Estimated by a model fitted to DFT

estimated r2SCAN+rVV10 run on cubic Nb(110)/orthorhombic Ni₂Ge(001) interface finished: work of separation per unit area = 4.3 J/m^2
estimated r2SCAN+rVV10 run on cubic Nb₃Au(100)/cubic HfW₂(100) interface finished: work of separation per unit area = 5.99 J/m^2
estimated r2SCAN+rVV10 run on Pm-3m ScRh3(111) on P63/mmc Mo2GaC(0001) finished: work of separation per unit area = 5.05 J/m^2
estimated r2SCAN+rVV10 run on cubic Ti₃AlN(100)/cubic InAs(110) interface (remark: this method failed a lab check: work of separation) finished: work of separation per unit area = 1.61 J/m^2
estimated r2SCAN+rVV10 run on Pd(111)/LiTaO₃(112̄0) stack (remark: this method failed a lab check: a work of adhesion's change between two substrates) finished: interface separation energy = 1.16 J/m^2
estimated r2SCAN+rVV10 run on rhombohedral B(112̄0)/tetragonal ZrO₂(100) interface finished: work of separation per unit area = 2.53 J/m^2
estimated r2SCAN+rVV10 run on Pm-3m HfIr3(111) on R-3m Ba3V2O8(0001) (remark: this method failed a lab check: work of separation) finished: work of separation per unit area = 1.06 J/m^2
estimated r2SCAN+rVV10 run on hexagonal WC(112̄0)/orthorhombic V₂C(110) interface finished: work of separation per unit area = 5.8 J/m^2
estimated r2SCAN+rVV10 run on hexagonal Pd₂Ge(112̄1)/tetragonal Ta₅Ge₃(110) interface finished: work of separation per unit area = 3.65 J/m^2
estimated r2SCAN+rVV10 run on Ir(001)/Mo₂N(101) stack (remark: this method has passed no lab check, and failed one on pairs that react) finished: interface separation energy = 4.6 J/m^2
estimated r2SCAN+rVV10 run on tetragonal CoPt(101)/cubic CdF₂(110) interface (remark: this method failed a lab check: work of separation) finished: work of separation per unit area = 1.08 J/m^2
estimated r2SCAN+rVV10 run on hexagonal Y₅Si₃(101̄0)/tetragonal K₂UO₄(001) interface (remark: this method failed a lab check: work of separation) finished: work of separation per unit area = 1.13 J/m^2
estimated r2SCAN+rVV10 run on Ti(0001)/NiGe(011) stack (remark: this method has passed no lab check, and failed one on pairs that react) finished: interface separation energy = 3.8 J/m^2
estimated r2SCAN+rVV10 run on tetragonal ZrSiSe(001)/cubic LaNi₂(110) interface finished: work of separation per unit area = 1.43 J/m^2
estimated r2SCAN+rVV10 run on Cmcm Nb2B3(010) on I4/mmm HfH2(112) finished: work of separation per unit area = 3.8 J/m^2
estimated r2SCAN+rVV10 run on rhombohedral CsICl₂(112̄0)/rhombohedral RbYS₂(0001) interface finished: work of separation per unit area = 0.21 J/m^2